Crystal  Symmetry  Functional  Remark  Highest Γ-point phonon frequency [cm^-1]
tetragonal InCl2  I41/a  ML-HSEsol  without LO-TO splitting  315
CsPtBr3  C2  ML-r2SCAN+U+rVV10  without LO-TO splitting  241
hexagonal TiH2I3  P63/mmc  ML-r2SCAN+U  without LO-TO splitting  1778
Mg2Cd2TeSe3  C2  ML-HSEsol  without LO-TO splitting  288
cubic BaPt4Ga12  Im-3  ML-r2SCAN  without LO-TO splitting  210
trigonal BaY2ZrTe6  P-31m  ML-r2SCAN  without LO-TO splitting  194
CaAl2ZnSn2F2  P2/m  ML-r2SCAN  without LO-TO splitting  401
Ba4Al6O13  Iba2  ML-r2SCAN  without LO-TO splitting  902